Surrogate-model predictions for known or invented materials (not simulated directly):

the N-terminated tungsten carbide-type TaN(10−12)/Ta(110) interface was studied in ML-r2SCAN+rVV10, where its spacing equals 1.2 Å. Within ML-r2SCAN+rVV10, the ZrC(110)/Al(111) interface is found to have a spacing of 2.0 Å. Within ML-r2SCAN+rVV10, the 4H-type SiC(10−10)/CoAl(110) interface is found to have a spacing of 1.7 Å. Within ML-r2SCAN+rVV10, the Ta3N5(011)/Ca(001) interface is found to have a spacing of 1.0 Å. V(110) on KCl(001) (rock salt structure) was studied in ML-r2SCAN+rVV10, where its spacing equals 2.5 Å. Within ML-r2SCAN+rVV10, the TiSi(001)/Rh(001) interface is found to have a spacing of 1.4 Å. Within ML-r2SCAN+rVV10, Cu3Au(111) on YSi(111) (CrB structure) is found to have a spacing of 1.9 Å. the CoSi(001)/Ir(111) interface was studied in ML-r2SCAN+rVV10, where its spacing equals 1.9 Å.